Surrogate-model predictions

Task: estimate the estimated r2SCAN+rVV10 result for tetragonal Ta<sub>5</sub>Ge<sub>3</sub>(101) on orthorhombic Ge<sub>2</sub>ON<sub>2</sub>(100) (remark: this method failed a lab check: work of separation).
Answer: interfacial work of separation 3.5 J m-2

Task: estimate the estimated r2SCAN+rVV10 result for hexagonal YCu<sub>5</sub>(10-10) on orthorhombic Ca<sub>2</sub>Ge(001) (remark: this method failed a lab check: work of separation).
Answer: interfacial work of separation 1.7 J m-2

Q: What does estimated r2SCAN+rVV10 give for hexagonal Ru(10-10) on SnSe(100) (Pnma) (remark: this method failed a lab check: work of separation)?
A: The interfacial work of separation is 2.2 J m-2.

Task: estimate the estimated r2SCAN+rVV10 result for Fm-3m Ac(110) on Pnnm OsSb2(110) (remark: this method failed a lab check: work of separation).
Answer: interfacial work of separation 2.6 J m-2

Task: estimate the estimated r2SCAN+rVV10 result for P-6m2 WN(0001) on P-31m Ta2N(11-2-1).
Answer: interfacial work of separation 5.6 J m-2

Q: What does estimated r2SCAN+rVV10 give for rhombohedral RbTmO<sub>2</sub>(0001) on orthorhombic Pb<sub>3</sub>O<sub>4</sub>(110)?
A: The interfacial work of separation is 0.7 J m-2.

Task: estimate the estimated r2SCAN+rVV10 result for orthorhombic FeAl<sub>3</sub>Si<sub>2</sub>(001) on hexagonal VP(10-10).
Answer: interfacial work of separation 2.7 J m-2

Task: estimate the estimated r2SCAN+rVV10 result for hexagonal Pt<sub>2</sub>Si<sub>3</sub>(0001) on tetragonal YB<sub>4</sub>(100).
Answer: interfacial work of separation 3 J m-2

Q: What does estimated r2SCAN+rVV10 give for hexagonal VP(10-10) on anti-K2NiF4-type Ca<sub>4</sub>P<sub>2</sub>O(001) (remark: this method failed a lab check: work of separation)?
A: The interfacial work of separation is 0.8 J m-2.

Q: What does estimated r2SCAN+rVV10 give for VB(111) with a Fe(110) overlayer (remark: this method has passed no lab check, and failed one on pairs that react)?
A: The interfacial work of separation is 5.1 J m-2.

Task: estimate the estimated r2SCAN+rVV10 result for cubic NbO(100) on orthorhombic SrN<sub>6</sub>(001) (remark: this method failed a lab check: work of separation).
Answer: interfacial work of separation 1.7 J m-2

Task: estimate the estimated r2SCAN+rVV10 result for rhombohedral Bi<sub>3</sub>Se<sub>4</sub>(0001) on cubic MgAg(100).
Answer: interfacial work of separation 1.8 J m-2

Task: estimate the estimated r2SCAN+rVV10 result for I4/mmm NbGa3(001) on Pm-3m PdCu3(100).
Answer: interfacial work of separation 4 J m-2

Task: estimate the estimated r2SCAN+rVV10 result for delafossite PtCoO<sub>2</sub>(11-20) on hexagonal Tc(0001).
Answer: interfacial work of separation 3.5 J m-2

Task: estimate the estimated r2SCAN+rVV10 result for hexagonal MgB<sub>2</sub>(10-11) on hexagonal NdGa<sub>2</sub>(0001).
Answer: interfacial work of separation 2.4 J m-2

Task: estimate the estimated r2SCAN+rVV10 result for orthorhombic NiSi(111) on cubic CuI(100) (remark: this method failed a lab check: work of separation).
Answer: interfacial work of separation 1.1 J m-2